Surrogate-model predictions

Calculations on MgB2(0001) [P6/mmm]/Al(111) [Fm-3m] with surrogate r2SCAN+rVV10 yield an interface separation energy of 3.36 J m⁻².

Calculations on LaB6(111) [Pm-3m]/K3Bi(0001) [P63/mmc] with surrogate r2SCAN+rVV10 (remark: this method failed a lab check: work of separation) yield an interface separation energy of 1.01 J m⁻².

With surrogate r2SCAN+rVV10, we obtain for FeRh(110) [Pm-3m]/VIr3(100) [Pm-3m] an interface separation energy of 5.26 J m⁻².

Calculations on Fm-3m Co2FeAl(100) on Pm-3m TmMg(100) with surrogate r2SCAN+rVV10 yield an interface separation energy of 3.66 J m⁻².

With surrogate r2SCAN+rVV10, we obtain for Pnma Ni2Ge(100) on Fd-3m YPt2(110) an interface separation energy of 3.25 J m⁻².

With surrogate r2SCAN+rVV10, we obtain for TaRu(101) [P4/mmm]/TaN(11-20) [P-6m2] an interface separation energy of 4.14 J m⁻².

Calculations on MoSi2(001) [I4/mmm]/Ti3Se4(10-10) [P63/m] with surrogate r2SCAN+rVV10 yield an interface separation energy of 1.72 J m⁻².

With surrogate r2SCAN+rVV10, we obtain for Ti5Si4(100) [P41212]/CuRhO2(10-14) [R-3m] (remark: this method failed a lab check: work of separation) an interface separation energy of 4.28 J m⁻².

With surrogate r2SCAN+rVV10, we obtain for Mg(0001) [P63/mmc]/CoSn(20-21) [P6/mmm] an interface separation energy of 1.79 J m⁻².

With surrogate r2SCAN+rVV10, we obtain for Pm-3m NbO(100) on Fm-3m CsH(100) (remark: this method failed a lab check: work of separation) an interface separation energy of 0.84 J m⁻².

With surrogate r2SCAN+rVV10, we obtain for Ag3PS4(100) [Pmn21]/ThSiO4(100) [I41/amd] an interface separation energy of 0.75 J m⁻².

Calculations on LaN(100) [Fm-3m]/BaTe(100) [Fm-3m] with surrogate r2SCAN+rVV10 yield an interface separation energy of 0.5 J m⁻².

Calculations on Tm(0001) [P63/mmc]/NbAs(001) [I41md] with surrogate r2SCAN+rVV10 yield an interface separation energy of 3.65 J m⁻².

Calculations on DyH2(110) [Fm-3m]/CaBr2(010) [Pnnm] with surrogate r2SCAN+rVV10 (remark: this method failed a lab check: work of separation) yield an interface separation energy of 0.51 J m⁻².

Calculations on Fd-3m Si(100) on I41/amd NbBO4(110) with surrogate r2SCAN+rVV10 yield an interface separation energy of 1.31 J m⁻².

Calculations on AuSn4(010) [Ccce]/TiAl3(101) [I4/mmm] with surrogate r2SCAN+rVV10 yield an interface separation energy of 2.11 J m⁻².

Calculations on NbC(100) [Fm-3m]/ScPt3(100) [Pm-3m] with surrogate r2SCAN+rVV10 yield an interface separation energy of 2.89 J m⁻².

Calculations on P63/mmc Zn(0001) on P6322 Ni3N(10-11) with surrogate r2SCAN+rVV10 yield an interface separation energy of 3.69 J m⁻².

With surrogate r2SCAN+rVV10, we obtain for Fm-3m ScS(100) on Fd-3m LaRh2(110) an interface separation energy of 2.39 J m⁻².

Calculations on YZn(100) [Pm-3m]/MoC(11-20) [P-6m2] with surrogate r2SCAN+rVV10 yield an interface separation energy of 3.41 J m⁻².

With surrogate r2SCAN+rVV10, we obtain for ZrSi2(021) [Cmcm]/Au(100) [Fm-3m] an interface separation energy of 2.69 J m⁻².

Calculations on TaC(100) [Fm-3m]/TaTe2(20-1) [C2/m] with surrogate r2SCAN+rVV10 yield an interface separation energy of 0.99 J m⁻².

Calculations on ZrMo2(100) [Fd-3m]/PtSe2(0001) [P-3m1] with surrogate r2SCAN+rVV10 yield an interface separation energy of 2.79 J m⁻².

With surrogate r2SCAN+rVV10, we obtain for the Sb(0001)–scheelite-type PbWO4(101) interface (remark: this method failed a lab check: a work of adhesion's change between two substrates) a work of interfacial separation per unit area of 0.24 J m⁻².

Calculations on Hf3Te2(001) [I4/mmm]/GaSb(110) [F-43m] with surrogate r2SCAN+rVV10 (remark: this method failed a lab check: work of separation) yield an interface separation energy of 0.27 J m⁻².

With surrogate r2SCAN+rVV10, we obtain for P21/c Sr2B2O5(001) on Cmc21 Bi2SiO5(100) an interface separation energy of 1.23 J m⁻².

Calculations on YB6(110) [Pm-3m]/TaSe3(001) [P21/m] with surrogate r2SCAN+rVV10 yield an interface separation energy of 1.13 J m⁻².

With surrogate r2SCAN+rVV10, we obtain for TaN(10-10) [P-6m2]/RuSi(100) [P213] (remark: this method failed a lab check: work of separation) an interface separation energy of 2.6 J m⁻².

With surrogate r2SCAN+rVV10, we obtain for Im-3m Ta(110) on Pnma GeS(001) (remark: this method failed a lab check: work of separation) an interface separation energy of 2.51 J m⁻².

Calculations on C2/m NbTe2(20-1) on F-43m YNiBi(110) with surrogate r2SCAN+rVV10 (remark: this method failed a lab check: work of separation) yield an interface separation energy of 0.95 J m⁻².

Calculations on HfMo2(110) [Fd-3m]/Ti2AlC(0001) [P63/mmc] with surrogate r2SCAN+rVV10 yield an interface separation energy of 4.07 J m⁻².

Calculations on VB(111) [Cmcm]/WC(10-10) [P-6m2] with surrogate r2SCAN+rVV10 yield an interface separation energy of 4.93 J m⁻².